"Ti2NaF7","ML-estimated band gap energy","5.2 eV"